A fitted model's guesses for real and hypothetical materials (not first-principles results):

RhSnSbO6 (space group P42nm) was studied in ML-DFT-HSE06, where its optical permittivity ε_opt equals 4.7.
Within ML-DFT-r2SCAN, Li2VCdAgPdO7 (space group I-42m) is found to have an electronic contribution to the dielectric constant from r2SCAN of 5.9.
Within ML-DFT-HSE06, K3AgBe2F8 (space group P-3m1) is found to have an optical permittivity ε_opt of 2.0.
Within ML-DFT-HSE06, Cu2 S5 Si2 (space group Cmc2₁) is found to have an optical permittivity ε_opt of 5.7.
Bi1 Na1 O3 (space group R3̄) was studied in ML-DFT-HSE06, where its optical permittivity ε_opt equals 3.7.
Within ML-r2SCAN and r2SCAN+rVV10, Ag1 Na2 Sb1 (space group Cmcm) is found to have an optical permittivity ε_opt of 10.
Within ML-DFT-HSE06, O20 Pb1 Si9 (space group I4̄) is found to have an optical permittivity ε_opt of 2.3.
CaAgBr4 (space group P21/c) was studied in ML-DFT-HSE06, where its optical permittivity ε_opt equals 4.8.